Estimates for ideal, clean interfaces

ML-r²SCAN+rVV10 gives a SmSI(0001)/Sc₂Se₃(001) stack a work of separation of 0.26 J/m².
ML-r²SCAN+rVV10 predicts that a LaH₂(110)/CdTe(110) stack (remark: this method failed a lab check: work of separation) has a work of separation of 0.98 J/m².
ML-r²SCAN+rVV10 predicts that Pnma TiB(210) on P63/mmc Ti2AlN(10-10) has a work of separation of 2.22 J/m².
ML-r²SCAN+rVV10 gives a Mg₂GeO₄(110)/CsCl(110) stack a work of separation of 1.08 J/m².
ML-r²SCAN+rVV10 gives Fd-3m Ge(110) on Fd-3m Lu2Ti2O7(110) a work of separation of 0.83 J/m².
ML-r²SCAN+rVV10 gives CuAu(101) on TaN(10−10) (tungsten carbide structure) (remark: this method has passed no lab check, and failed one on pairs that react) a work of separation of 1.37 J/m².
ML-r²SCAN+rVV10 gives a Sb(0001)/WSe₂(0001) stack (remark: this method failed a lab check: work of separation) a work of separation of 0.28 J/m².
ML-r²SCAN+rVV10 predicts that a Fe₂B(101)/Lu(0001) stack has a work of separation of 3.8 J/m².
ML-r²SCAN+rVV10 predicts that a NiSi(011)/Mo₃Ge(100) stack has a work of separation of 4.11 J/m².
ML-r²SCAN+rVV10 predicts that antifluorite-structured Li₂O(111) with a Pd(001) overlayer (remark: this method failed a lab check: a work of adhesion's change between two substrates) has a work of separation of 0.99 J/m².
ML-r²SCAN+rVV10 predicts that a Ti₃Ge(110)/TlI(010) stack (remark: this method failed a lab check: work of separation) has a work of separation of 0.91 J/m².
ML-r²SCAN+rVV10 predicts that a Hf₃AlN(021)/hexagonal NbN(10-10) stack has a work of separation of 3.95 J/m².
ML-r²SCAN+rVV10 predicts that a Ni₃Ge(110)/AlF₃(11-20) stack (remark: this method failed a lab check: work of separation) has a work of separation of 0.67 J/m².
ML-r²SCAN+rVV10 predicts that an In₆WO₁₂(11-20)/ThS₂(100) stack has a work of separation of 0.98 J/m².
ML-r²SCAN+rVV10 gives Cc Cu2GeS3(010) on F-43m TaRuSb(110) a work of separation of 2.01 J/m².
ML-r²SCAN+rVV10 predicts that a HfMo₂(110)/RbHoO₂(10-14) stack (remark: this method failed a lab check: work of separation) has a work of separation of 1.72 J/m².